(Al₂O₃)₀.₅₆₂(CaO)₀.₂₆₆(SiO₂)₀.₁₇₂ glass | ML-r2SCAN+rVV10 (remark: a learned potential made the glass) | modulus of elasticity 115 GPa
glassy Fe₅₆Sn₁₉B₂₅ | ML-r2SCAN meta-GGA (remark: a learned potential made the glass; the modulus is about 15% above a fully relaxed glass's) | modulus of elasticity 117 GPa
amorphous Sb70Zn30 oxide | ML-r2SCAN+rVV10 (remark: a learned potential made the glass) | modulus of elasticity 90 GPa
Si₀.₆₆B₀.₃₄O₁.₀₇₃N₀.₅₀₅ glass | ML-r2SCAN+rVV10 (remark: a learned potential made the glass) | modulus of elasticity 91 GPa
(ZrO₂)₀.₃₆₈(La₂O₃)₀.₁₄₉(WO₃)₀.₂₅₃(TiO₂)₀.₂₃ glass | ML-r2SCAN+rVV10 (remark: a learned potential made the glass) | modulus of elasticity 88 GPa
glassy Ni₇₂Ti₁₉P₉ | ML-r2SCAN meta-GGA (remark: a learned potential made the glass; the modulus is about 15% above a fully relaxed glass's) | modulus of elasticity 130 GPa
Nb₀.₅₉Mg₀.₂₄Y₀.₁₇O₁.₅₃₂N₀.₂₉₂ glass | ML-r2SCAN+rVV10 (remark: a learned potential made the glass) | modulus of elasticity 110 GPa
amorphous Ga72Hf14B14 oxynitride with 26% N | ML-r2SCAN+rVV10 (remark: a learned potential made the glass) | modulus of elasticity 120 GPa
In₉₅H₅ glass (2.188 g/cm3) | ML-r2SCAN+rVV10 (remark: a learned potential made the glass) | modulus of elasticity 47.2 GPa
amorphous Si65Mg14Al11Sr10 oxynitride with 89% N | ML-r2SCAN+rVV10 (remark: a learned potential made the glass) | modulus of elasticity 187 GPa
(Y₂O₃)₀.₃₀₇(TiO₂)₀.₄₈₄(GeO₂)₀.₂₀₉ glass | ML-r2SCAN+rVV10 (remark: a learned potential made the glass) | modulus of elasticity 111 GPa
(ZrO₂)₀.₄₀₇(La₂O₃)₀.₁₉₈(HfO₂)₀.₃₂₃(TeO₂)₀.₀₇₂ glass | ML-r2SCAN+rVV10 (remark: a learned potential made the glass) | modulus of elasticity 107 GPa
glassy Co₆₃Fe₂₁B₁₆ | ML-r2SCAN meta-GGA (remark: a learned potential made the glass; the modulus is about 15% above a fully relaxed glass's) | modulus of elasticity 171 GPa
glassy Cu₇₅Ni₁₄Al₁₁ | ML-r2SCAN meta-GGA (remark: a learned potential made the glass; the modulus is about 15% above a fully relaxed glass's) | modulus of elasticity 97 GPa
(SiO₂)₀.₆₀₆(WO₃)₀.₃₃(Y₂O₃)₀.₀₆₄ glass | ML-r2SCAN+rVV10 (remark: a learned potential made the glass) | modulus of elasticity 49.0 GPa
amorphous Zn62W27Sn11 oxide | ML-r2SCAN+rVV10 (remark: a learned potential made the glass) | modulus of elasticity 72 GPa
amorphous Co39Si22B28Zr11 | ML-r2SCAN meta-GGA (remark: a learned potential made the glass; the modulus is about 15% above a fully relaxed glass's) | modulus of elasticity 201 GPa
amorphous P61Hf23B16 oxide | ML-r2SCAN+rVV10 (remark: a learned potential made the glass) | modulus of elasticity 60 GPa
(Ga₂O₃)₀.₅₆(Al₂O₃)₀.₄₄ glass | ML-r2SCAN+rVV10 (remark: a learned potential made the glass) | modulus of elasticity 133 GPa
Si₈₅B₁₅ glass (at.%, 2.412 g/cm3) | ML-r2SCAN+rVV10 (remark: a learned potential made the glass) | modulus of elasticity 128 GPa
glassy Mo₅₆Zn₄₄ | ML-r2SCAN meta-GGA (remark: a learned potential made the glass; the modulus is about 15% above a fully relaxed glass's) | modulus of elasticity 136 GPa
(Sc₂O₃)₀.₂₈₆(SiO₂)₀.₄₉₆(Y₂O₃)₀.₂₁₈ glass | ML-r2SCAN+rVV10 (remark: a learned potential made the glass) | modulus of elasticity 106 GPa
(La₂O₃)₀.₃₉₅(HfO₂)₀.₄₅(Sc₂O₃)₀.₁₅₅ glass | ML-r2SCAN+rVV10 (remark: a learned potential made the glass) | modulus of elasticity 103 GPa
amorphous Sb15Se46Te39 | ML-r2SCAN+rVV10 (remark: a learned potential made the glass) | modulus of elasticity 18.3 GPa